Q: What does ML-HSE06 + SOC give for the Al0.75Ga0.25As0.3125P0.5625Sb0.125/SiGe (65.625% Ge) interface grown on Si0.1875Ge0.8125(001) (remark: this method failed a lab check)?
A: The hole barrier from the first layer into the second is -0.7 eV.

Q: What does ML-HSE06 + SOC give for the Al0.9375Ga0.0625As0.125Sb0.875/AlSb interface grown on GaSb(001) (remark: this method failed a lab check)?
A: The hole barrier from the first layer into the second is 0.0 eV.